Calculated results with some random noise added

Calculations on Mn on Ga's site next to Si on Ga's site in wurtzite GaN with approximate HSE06 yield a pair binding energy for a Fermi level at the conduction band's bottom of 0.61 eV.
Calculations on the 1NN complex of a single H interstitial with the V_Si defect in 4H-SiC with approximate HSE06 (remark: v_Si–H_i can rearrange into a lower defect; v_Si can rearrange into a lower defect) yield a binding energy (positive if they attract) (v_Si(0) + H_i(-1) → v_Si–H_i(-1)) of 4.79 eV.